| formula | symmetry | system | method | result |
|---|---|---|---|---|
| glassy Si24Sb12Te42Se22 (at.%) | - | - | an ML model of a learned potential | density ρ 4.32 g/cm3 |
| interface between ScIn3 and InGaP2(110) | - | - | ML-DFT-r2SCAN | γ_int 0.31 J/m² |
| Co2Be2H(110) surface | P4/mmm | - | ML-RPBE | ΔE_H (RPBE) -0.49 eV |
| Ho5Rh3 | P63/mcm | neutral Rh vacancy, Rh-rich | ML-DFT-r2SCAN | formation energy 2.22 eV |